Estimates for ideal, clean interfaces

| Crystal | Method | Remark | W_sep [J/m2] |
|---|---|---|---|
| P6_3/mmc NbSe2 (0001)/I-42d CuAlTe2 (103) | estimated r2SCAN+rVV10 | this method failed a lab check: work of separation | 0.3 |
| P6/mmm AlB2(0001) on Cmcm TiSi2(010) | estimated r2SCAN+rVV10 | - | 3.5 |
| P4/nmm BaHBr (001)/Pnma BiCuS2 (001) | estimated r2SCAN+rVV10 | - | 0.3 |
| Fm-3m TiC(100) on Fm-3m VN(100) | estimated r2SCAN+rVV10 | - | 1.5 |
| P-6m2 WC(11-20) on Fd-3m MgAl2O4(111) | estimated r2SCAN+rVV10 | this method failed a lab check: work of separation | 3 |
| Fm-3m Pd (111)/P-3m1 ZrS2 (0001) | estimated r2SCAN+rVV10 | this method failed a lab check: work of separation | 1.5 |
| R-3m Sb(0001) on Fm-3m Pd(100) | estimated r2SCAN+rVV10 | - | 2.4 |
| P6_3/mmc Mo2GaC (0001)/C2/m Ni3Sn4 (20-1) | estimated r2SCAN+rVV10 | - | 3.7 |
| Pnma ZrPtGe (100)/P4_2/nmc ZrO2 (100) | estimated r2SCAN+rVV10 | this method failed a lab check: work of separation | 2.7 |
| P4_2/mnm IrO2 (110)/P6/mmm TaB2 (10-12) | estimated r2SCAN+rVV10 | - | 4.5 |
| Fm-3m NdSe(100) on Cmcm InI(010) | estimated r2SCAN+rVV10 | this method failed a lab check: work of separation | 0.8 |
| Cmcm CaAg (111)/I4/mmm Sr2ZnN2 (001) | estimated r2SCAN+rVV10 | this method failed a lab check: work of separation | 1.1 |